Within ML-r²SCAN with HSE06's shift, a-Al0.85B0.15O0.782N0.479 (remark: a learned potential made the glass; this method failed a lab check) is found to have an estimated Tauc band gap of 4.73 eV.
Within ML-r²SCAN with HSE06's shift, a-(TiO2)0.953(B2O3)0.047 (remark: a learned potential made the glass; this method failed a lab check) is found to have an estimated Tauc band gap of 4.00 eV.
Within ML-r²SCAN with HSE06's shift, a-(SiO2)0.746(La2O3)0.073(WO3)0.124(Bi2O3)0.056 (remark: a learned potential made the glass; this method failed a lab check) is found to have an estimated Tauc band gap of 4.67 eV.
a-(SiO2)0.39(SrO)0.35(ZrO2)0.26 was studied in ML-r²SCAN with HSE06's shift (remark: a learned potential made the glass; this method failed a lab check), where its estimated Tauc band gap equals 5.65 eV.
a-(HfO2)0.714(Al2O3)0.099(MgO)0.187 was studied in ML-r²SCAN with HSE06's shift (remark: a learned potential made the glass; this method failed a lab check), where its estimated Tauc band gap equals 5.62 eV.
Within ML-r²SCAN with HSE06's shift, amorphous Sb56Zn19In14Ga11 oxide (remark: a learned potential made the glass; this method failed a lab check) is found to have an estimated Tauc band gap of 2.59 eV.
amorphous Te67B18Zr15 oxynitride with 44% N was studied in ML-r²SCAN with HSE06's shift (remark: a learned potential made the glass; this method failed a lab check), where its estimated Tauc band gap equals 2.63 eV.
Within ML-r²SCAN with HSE06's shift, a-(GeO2)0.622(TiO2)0.184(ZrO2)0.173(Bi2O3)0.02 (remark: a learned potential made the glass; this method failed a lab check) is found to have an estimated Tauc band gap of 4.66 eV.
Within ML-r²SCAN with HSE06's shift, a-Nb0.74Zr0.26O1.337N0.689 (remark: a learned potential made the glass; this method failed a lab check) is found to have an estimated Tauc band gap of 3.08 eV.
a-(WO3)0.619(HfO2)0.276(Y2O3)0.105 was studied in ML-r²SCAN with HSE06's shift (remark: a learned potential made the glass; this method failed a lab check), where its estimated Tauc band gap equals 4.26 eV.
a-Ge18Sb26Se14S42 (at.%) was studied in ML-r²SCAN with HSE06's shift (remark: a learned potential made the glass; this method failed a lab check), where its estimated Tauc band gap equals 1.39 eV.
Within ML-r²SCAN with HSE06's shift, amorphous As66Ge10Se24 (remark: a learned potential made the glass; this method failed a lab check) is found to have an estimated Tauc band gap of 1.01 eV.
Within ML-r²SCAN with HSE06's shift, a-Ge27Te32Se41 (at.%) (remark: a learned potential made the glass; this method failed a lab check) is found to have an estimated Tauc band gap of 0.99 eV.
a-(Ta2O5)0.396(B2O3)0.255(Li2O)0.236(SiO2)0.113 was studied in ML-r²SCAN with HSE06's shift (remark: a learned potential made the glass; this method failed a lab check), where its estimated Tauc band gap equals 4.93 eV.
Within ML-r²SCAN with HSE06's shift, a-(SiO2)0.567(La2O3)0.111(CaO)0.222(SrO)0.1 (remark: a learned potential made the glass; this method failed a lab check) is found to have an estimated Tauc band gap of 6.36 eV.
amorphous Cu55La42Pb3 oxide was studied in ML-r²SCAN with HSE06's shift (remark: a learned potential made the glass; this method failed a lab check), where its estimated Tauc band gap equals 3.62 eV.